Approximate values from a learned model (not first-principles results)

ML-r2SCAN predicts that the ZnO(10-10)–VN interface has an interface energy of 0.19 J/m².
ML-r2SCAN gives the ZnTe(001)–Pt2Si interface an interface energy of 1.00 J/m².
ML-r2SCAN predicts that CoSi on 4H-SiC(0001) has an interface energy of 2.16 J/m².
ML-r2SCAN gives the InAs(001)–Zr3Au interface an interface energy of -0.61 J/m².
ML-r2SCAN gives the diamond(110)–YGa2 interface an interface energy of 3.90 J/m².
ML-r2SCAN predicts that the O-terminated diamond(001)–RuGa interface has an interface energy of -1.86 J/m².
ML-r2SCAN gives the AlGaN2(10-10)–TiIr3 interface an interface energy of 1.92 J/m².
ML-r2SCAN gives the CdTe(001)–Ni3Ge interface an interface energy of 1.14 J/m².
ML-r2SCAN predicts that the ZnS(110)–PdCoO2 interface has an interface energy of -0.70 J/m².
ML-r2SCAN gives Zr6FeAl2 on BP(001) an interface energy of 0.38 J/m².
ML-r2SCAN gives the AlGaN2(000-1)–WNi4 interface an interface energy of 2.41 J/m².
ML-r2SCAN gives the BP(001)–IrTe2 interface an interface energy of 0.96 J/m².
ML-r2SCAN gives CoSn2 on Si(001), with segregated F an interface energy of -0.20 J/m².
ML-r2SCAN gives the Ga2AsSb(001)–PdGa interface an interface energy of 0.82 J/m².
ML-r2SCAN predicts that the 3C-SiC(001)–MoAl5 interface has an interface energy of 2.18 J/m².
ML-r2SCAN predicts that the Ga2AsP(001)–RuZn3 interface has an interface energy of 0.93 J/m².